Surrogate-model predictions

4H-SiC, Cl at an interstitial site and an interstitial Ni atom on neighbouring sites
functional: ML-estimated HSE06
binding energy (positive if they attract) (Cl_i(-1) + Ni_i(0) → Cl_i–Ni_i(-1)): 0.65 eV

o-HfO2 (Pca21), nearest-neighbour pair of Cd substituting for Hf and Mn at a site normally held by Hf
functional: ML-estimated HSE06
remark: shallow levels aren't counted
+2/+1 level relative to the VBM: 0.56 eV

alpha-Al2O3, Sc on Al's site next to Zn on Al's site
functional: ML-estimated HSE06
neutral complex dissociation energy: 0.2 eV